Learned estimates of DFT results for materials that may not exist (not calculations)

Formula & Functional & Remark & Conduction band offset E$_c$(second layer) − E$_c$(first layer) [eV] \\
\hline
Si$_{0.40625}$Ge$_{0.59375}$/Ge$_{0.9375}$Sn$_{0.0625}$ heterojunction (substrate: Si$_{0.25}$Ge$_{0.75}$(110)) & ML-HSE06 with spin–orbit coupling & this method failed a lab check & -0.06 \\
Si$_{0.09375}$Ge$_{0.90625}$/AlAs$_{0.8125}$Sb$_{0.1875}$ heterojunction (substrate: AlAs(001)) & ML-HSE06 with spin–orbit coupling & this method failed a lab check & -0.05 \\
GaAs/Al$_{0.5}$Ga$_{0.5}$As$_{0.625}$P$_{0.375}$ heterojunction (substrate: GaAs(001)) & ML-HSE06 with spin–orbit coupling & this method failed a lab check & 0.17 \\
GaAs$_{0.9375}$P$_{0.0625}$/In$_{0.125}$Ga$_{0.875}$As$_{0.8125}$P$_{0.1875}$ heterojunction (substrate: GaP(001)) & ML-HSE06 with spin–orbit coupling & this method failed a lab check & -0.09 \\
Ge/Al$_{0.8125}$Ga$_{0.1875}$P$_{0.875}$Sb$_{0.125}$ heterojunction (substrate: Si$_{0.5}$Ge$_{0.5}$(001)) & ML-HSE06 with spin–orbit coupling & this method failed a lab check & -0.35 \\
InAs$_{0.625}$P$_{0.375}$/AlAs$_{0.6875}$Sb$_{0.3125}$ heterojunction (substrate: InP(001)) & ML-HSE06 with spin–orbit coupling & this method failed a lab check & 0.78 \\
In$_{0.1875}$Al$_{0.25}$Ga$_{0.5625}$As/In$_{0.25}$Al$_{0.75}$As heterojunction (substrate: GaAs$_{0.5625}$P$_{0.4375}$(001)) & ML-HSE06 with spin–orbit coupling & this method failed a lab check & -0.15 \\
Al$_{0.9375}$Ga$_{0.0625}$As$_{0.5}$P$_{0.5}$/Al$_{0.125}$Ga$_{0.875}$As heterojunction (substrate: GaP(001)) & ML-HSE06 with spin–orbit coupling & this method failed a lab check & 0.46 \\
Si0.9375Ge0.0625/Zn0.3125Cd0.625Mg0.0625S on Si0.25Ge0.75(001) & ML-HSE06 with spin–orbit coupling & this method failed a lab check & 0.15 \\
Al$_{0.1875}$Ga$_{0.8125}$N/ZnO heterojunction (substrate: GaN(10−10)) & ML-HSE06 with spin–orbit coupling & this method failed a lab check & -0.55 \\
In0.375Al0.5625Ga0.0625As/Zn0.375Cd0.625S on GaAs0.8125P0.1875(001) & ML-HSE06 with spin–orbit coupling & this method failed a lab check & -0.59 \\
In0.125Ga0.875As/Zn0.0625Mg0.9375S on GaAs(001) & ML-HSE06 with spin–orbit coupling & this method failed a lab check & 0.67 \\
CdSe/InAs0.625P0.375 on InP(001) & ML-HSE06 with spin–orbit coupling & this method failed a lab check & 0.03 \\
InAs/In$_{0.375}$Al$_{0.625}$As$_{0.75}$P$_{0.25}$ heterojunction (substrate: GaSb(001)) & ML-HSE06 with spin–orbit coupling & this method failed a lab check & 0.87 \\
Al$_{0.25}$Ga$_{0.75}$As$_{0.5}$Sb$_{0.5}$/Al$_{0.6875}$Ga$_{0.3125}$As$_{0.8125}$Sb$_{0.1875}$ heterojunction (substrate: InP(001)) & ML-HSE06 with spin–orbit coupling & this method failed a lab check & 0.09 \\
In$_{0.5}$Al$_{0.5}$As/In$_{0.3125}$Al$_{0.6875}$As$_{0.5625}$Sb$_{0.4375}$ heterojunction (substrate: In$_{0.375}$Ga$_{0.625}$As(001)) & ML-HSE06 with spin–orbit coupling & this method failed a lab check & 0.38 \\